Values estimated by a neural network for known or invented materials (not first-principles results).

1. Mg4Ge4As3P (Pa-3, No. 205): ML-r²SCAN static dielectric constant 16.6
2. NaSbO3/Sr0.5Pb0.5SnO3 interface, coherently strained to (001)-oriented SrHfO3: an ML model of a dielectric-dependent hybrid+SOC (remark: this method failed a lab check) hole barrier from the first layer into the second -0.83 eV